Machine-learning estimates:

ML-r²SCAN run on U2CP4 (P-3m1) finished: rms Fermi velocity ⟨v_F²⟩^(1/2) = 2.28 ×10⁵ m/s
ML-r²SCAN run on Sn8PrF (R3c) finished: rms Fermi velocity ⟨v_F²⟩^(1/2) = 3.58 ×10⁵ m/s
ML-r²SCAN run on Au5Cu5Zn8AlNb (I4/mmm) finished: rms Fermi velocity ⟨v_F²⟩^(1/2) = 7.05 ×10⁵ m/s
ML-r²SCAN run on Cu2Si (P63/mmc) finished: rms Fermi velocity ⟨v_F²⟩^(1/2) = 9.1 ×10⁵ m/s
ML-r²SCAN run on Y5Zn4Cu9Ni9Pd2 (R-3m) finished: rms Fermi velocity ⟨v_F²⟩^(1/2) = 3.70 ×10⁵ m/s
ML-r²SCAN run on Ba6BiPdAg2 (P21/c) finished: rms Fermi velocity ⟨v_F²⟩^(1/2) = 2.16 ×10⁵ m/s
ML-r²SCAN run on GaP3 (Im-3) finished: rms Fermi velocity ⟨v_F²⟩^(1/2) = 3.73 ×10⁵ m/s
ML-r²SCAN run on C2IrPd (Fmmm) finished: rms Fermi velocity ⟨v_F²⟩^(1/2) = 5.17 ×10⁵ m/s